Crystal	Space group	Functional	Electron effective mass m* [m₀]
TcSrH9	P6_3/mmc, hexagonal	ML-r2SCAN	1.16
LaRb2AtO6	Fm-3m, cubic	ML-r2SCAN	0.57
BiCuMg3O5	P1, triclinic	ML-r2SCAN	0.66
HgSr2S3	I4/mmm, tetragonal	ML-r2SCAN+rVV10	0.251